Learned estimates of DFT results for known or invented materials (not first-principles results)

| crystal | theory | remark | predicted Tauc-plot optical bandgap [eV] |
|---|---|---|---|
| amorphous As$_{31}$B$_{17}$Te$_{52}$ | ML-r²SCAN with HSE06's shift | a learned potential made the glass; this method failed a lab check | 0.88 |
| amorphous As$_{32}$Ge$_{68}$ | ML-r²SCAN with HSE06's shift | a learned potential made the glass; this method failed a lab check | 0.49 |
| amorphous Ge$_{55}$Sb$_{7}$Se$_{28}$Te$_{10}$ | ML-r²SCAN with HSE06's shift | a learned potential made the glass; this method failed a lab check | 0.47 |
| amorphous Si$_{17}$As$_{11}$In$_{19}$Se$_{53}$ | ML-r²SCAN with HSE06's shift | a learned potential made the glass; this method failed a lab check | 1.51 |
| amorphous 29.9Nb$_{2}$O$_{5}$–39ZrO$_{2}$–31.2HfO$_{2}$ (mol%) | ML-r²SCAN with HSE06's shift | a learned potential made the glass; this method failed a lab check | 4.32 |
| amorphous Ga45S55 | ML-r²SCAN with HSE06's shift | a learned potential made the glass; this method failed a lab check | 2.39 |
| amorphous Si$_{0.72}$Y$_{0.21}$Al$_{0.07}$O$_{0.835}$N$_{0.683}$ | ML-r²SCAN with HSE06's shift | a learned potential made the glass; this method failed a lab check | 4.78 |
| amorphous Si91Zn9 oxide | ML-r²SCAN with HSE06's shift | a learned potential made the glass; this method failed a lab check | 6.22 |
| amorphous Si47Ir28Al25 oxide | ML-r²SCAN with HSE06's shift | a learned potential made the glass; this method failed a lab check | 4.49 |
| amorphous Si$_{0.86}$B$_{0.14}$O$_{1.068}$N$_{0.575}$ | ML-r²SCAN with HSE06's shift | a learned potential made the glass; this method failed a lab check | 5.36 |
| amorphous As16La3Sb2Ti79 | ML-r²SCAN with HSE06's shift | a learned potential made the glass; this method failed a lab check | 2.87 |
| amorphous 50Bi$_{2}$O$_{3}$–27.3Nb$_{2}$O$_{5}$–18.2CaO–4.5Al$_{2}$O$_{3}$ (mol%) | ML-r²SCAN with HSE06's shift | a learned potential made the glass; this method failed a lab check | 3.65 |
| amorphous 63Al$_{2}$O$_{3}$–23B$_{2}$O$_{3}$–14Nb$_{2}$O$_{5}$ (mol%) | ML-r²SCAN with HSE06's shift | a learned potential made the glass; this method failed a lab check | 4.47 |
| amorphous Zn80Sr20 oxide | ML-r²SCAN with HSE06's shift | a learned potential made the glass; this method failed a lab check | 2.45 |
| amorphous As$_{61}$Ge$_{9}$Te$_{30}$ | ML-r²SCAN with HSE06's shift | a learned potential made the glass; this method failed a lab check | 0.69 |
| amorphous La$_{44}$In$_{9}$Te$_{47}$ | ML-r²SCAN with HSE06's shift | a learned potential made the glass; this method failed a lab check | 1.92 |
| amorphous 31.6Y$_{2}$O$_{3}$–52.9SiO$_{2}$–8.8Al$_{2}$O$_{3}$–6.6La$_{2}$O$_{3}$ (mol%) | ML-r²SCAN with HSE06's shift | a learned potential made the glass; this method failed a lab check | 6.17 |
| amorphous 32La$_{2}$O$_{3}$–24.2Al$_{2}$O$_{3}$–43.8SrO (mol%) | ML-r²SCAN with HSE06's shift | a learned potential made the glass; this method failed a lab check | 5.12 |
| amorphous Al52La48 oxynitride with 39% N | ML-r²SCAN with HSE06's shift | a learned potential made the glass; this method failed a lab check | 3.59 |
| amorphous Si59Y27P14 oxide | ML-r²SCAN with HSE06's shift | a learned potential made the glass; this method failed a lab check | 6.77 |
| amorphous 52.5Nb$_{2}$O$_{5}$–33.3SrO–14.2Ta$_{2}$O$_{5}$ (mol%) | ML-r²SCAN with HSE06's shift | a learned potential made the glass; this method failed a lab check | 4.35 |
| amorphous Ge35Ga7Te58 | ML-r²SCAN with HSE06's shift | a learned potential made the glass; this method failed a lab check | 0.47 |
| amorphous 41.8Ta$_{2}$O$_{5}$–58.2MgO (mol%) | ML-r²SCAN with HSE06's shift | a learned potential made the glass; this method failed a lab check | 4.90 |
| amorphous Si$_{28}$Ge$_{8}$Ba$_{64}$ | ML-r²SCAN with HSE06's shift | a learned potential made the glass; this method failed a lab check | 1.70 |